Task: estimate the ML-r2SCAN+U result for Ba2VO4 in No. 62 (remark: without LO-TO splitting).
Answer: highest phonon wavenumber at q = 0 (without LO–TO splitting) 800 cm^-1

Q: What does ML-r2SCAN+rVV10 give for TlAuS3 in No. 12 (remark: without LO-TO splitting)?
A: The highest phonon wavenumber at q = 0 (without LO–TO splitting) is 410 cm^-1.

Q: What does ML-r2SCAN+U+rVV10 give for Ca(OH)Cl in No. 62 (remark: without LO-TO splitting)?
A: The highest phonon wavenumber at q = 0 (without LO–TO splitting) is 3775 cm^-1.

Task: estimate the ML-r2SCAN meta-GGA result for Na2AlSi3ON5 in No. 5 (remark: without LO-TO splitting).
Answer: highest phonon wavenumber at q = 0 (without LO–TO splitting) 1052 cm^-1

Q: What does ML-r2SCAN+rVV10 give for CrZnSe3 in No. 148 (remark: without LO-TO splitting)?
A: The highest phonon wavenumber at q = 0 (without LO–TO splitting) is 264 cm^-1.

Q: What does ML-r2SCAN+rVV10 give for Ce3Hf5Sc4Te4 in No. 65 (remark: without LO-TO splitting)?
A: The highest phonon wavenumber at q = 0 (without LO–TO splitting) is 228 cm^-1.

Q: What does ML-r2SCAN+rVV10 give for BaSrIn4Se8 in No. 4 (remark: without LO-TO splitting)?
A: The highest phonon wavenumber at q = 0 (without LO–TO splitting) is 249 cm^-1.

Q: What does ML-r2SCAN+rVV10 give for RbTl2BrF2 in No. 11 (remark: without LO-TO splitting)?
A: The highest phonon wavenumber at q = 0 (without LO–TO splitting) is 277 cm^-1.

Task: estimate the ML-HSE06 hybrid DFT result for Sn2SiO6 in No. 15 (remark: without LO-TO splitting).
Answer: highest phonon wavenumber at q = 0 (without LO–TO splitting) 1060 cm^-1

Task: estimate the ML-r2SCAN+U result for Ca2Mg(OH)6 in P21/c (remark: without LO-TO splitting).
Answer: highest phonon wavenumber at q = 0 (without LO–TO splitting) 3775 cm^-1

Q: What does ML-r2SCAN+rVV10 give for Sr2CaBi2 in No. 164 (remark: without LO-TO splitting)?
A: The highest phonon wavenumber at q = 0 (without LO–TO splitting) is 149 cm^-1.

Task: estimate the ML-r2SCAN+rVV10 result for Mg2SiSn2Ge3Sb4P12 in No. 2 (remark: without LO-TO splitting).
Answer: highest phonon wavenumber at q = 0 (without LO–TO splitting) 465 cm^-1

Q: What does ML-r2SCAN meta-GGA give for Si3N4 in No. 176 (remark: without LO-TO splitting)?
A: The highest phonon wavenumber at q = 0 (without LO–TO splitting) is 1077 cm^-1.

Q: What does ML-r2SCAN meta-GGA give for La12Zr2ZnCu3 in No. 149 (remark: without LO-TO splitting)?
A: The highest phonon wavenumber at q = 0 (without LO–TO splitting) is 147 cm^-1.

Task: estimate the ML-r2SCAN meta-GGA result for Ag2HgPdS4 in No. 121 (remark: without LO-TO splitting).
Answer: highest phonon wavenumber at q = 0 (without LO–TO splitting) 335 cm^-1

Q: What does ML-r2SCAN meta-GGA give for Na2Cd(SO4)2 in No. 15 (remark: without LO-TO splitting)?
A: The highest phonon wavenumber at q = 0 (without LO–TO splitting) is 1211 cm^-1.

Task: estimate the ML-r2SCAN meta-GGA result for Co2NbAs in No. 225 (remark: without LO-TO splitting).
Answer: highest phonon wavenumber at q = 0 (without LO–TO splitting) 219 cm^-1

Task: estimate the ML-r2SCAN meta-GGA result for LaCo2 in Fd-3m (remark: without LO-TO splitting).
Answer: highest phonon wavenumber at q = 0 (without LO–TO splitting) 216 cm^-1

Q: What does ML-r2SCAN+U give for CaTiO(PO4) in No. 155 (remark: without LO-TO splitting)?
A: The highest phonon wavenumber at q = 0 (without LO–TO splitting) is 1059 cm^-1.

Q: What does ML-r2SCAN meta-GGA give for NaScZrO4 in No. 26 (remark: without LO-TO splitting)?
A: The highest phonon wavenumber at q = 0 (without LO–TO splitting) is 741 cm^-1.

Q: What does ML-r2SCAN+U give for K3NaCo4O8 in No. 19 (remark: without LO-TO splitting)?
A: The highest phonon wavenumber at q = 0 (without LO–TO splitting) is 751 cm^-1.

Q: What does ML-r2SCAN+U+rVV10 give for Se3H3LiMnO6 in No. 198 (remark: without LO-TO splitting)?
A: The highest phonon wavenumber at q = 0 (without LO–TO splitting) is 2888 cm^-1.

Task: estimate the ML-r2SCAN meta-GGA result for Mg2AuTaO6 in No. 11 (remark: without LO-TO splitting).
Answer: highest phonon wavenumber at q = 0 (without LO–TO splitting) 815 cm^-1

Q: What does ML-r2SCAN+rVV10 give for YBi3 in No. 221 (remark: without LO-TO splitting)?
A: The highest phonon wavenumber at q = 0 (without LO–TO splitting) is 133 cm^-1.

Q: What does ML-r2SCAN+U give for GaAl2VO6 in No. 146 (remark: without LO-TO splitting)?
A: The highest phonon wavenumber at q = 0 (without LO–TO splitting) is 736 cm^-1.

Q: What does ML-r2SCAN+U give for CrO(PO4) in No. 9 (remark: without LO-TO splitting)?
A: The highest phonon wavenumber at q = 0 (without LO–TO splitting) is 1169 cm^-1.

Task: estimate the ML-r2SCAN meta-GGA result for Y2PtGe3 in No. 191 (remark: without LO-TO splitting).
Answer: highest phonon wavenumber at q = 0 (without LO–TO splitting) 274 cm^-1

Q: What does ML-r2SCAN meta-GGA give for Y2Po2O7 in Fd-3m (remark: without LO-TO splitting)?
A: The highest phonon wavenumber at q = 0 (without LO–TO splitting) is 623 cm^-1.

Q: What does ML-r2SCAN meta-GGA give for Mg3(PO4)2 in No. 14 (remark: without LO-TO splitting)?
A: The highest phonon wavenumber at q = 0 (without LO–TO splitting) is 1167 cm^-1.

Q: What does ML-r2SCAN meta-GGA give for BaCaGa4O8 in P-31m (remark: without LO-TO splitting)?
A: The highest phonon wavenumber at q = 0 (without LO–TO splitting) is 824 cm^-1.

Q: What does ML-r2SCAN meta-GGA give for Mg3Al7O13F in R3c (remark: without LO-TO splitting)?
A: The highest phonon wavenumber at q = 0 (without LO–TO splitting) is 852 cm^-1.

Task: estimate the ML-r2SCAN+U result for Sr3FeRhO6 in P21/c (remark: without LO-TO splitting).
Answer: highest phonon wavenumber at q = 0 (without LO–TO splitting) 639 cm^-1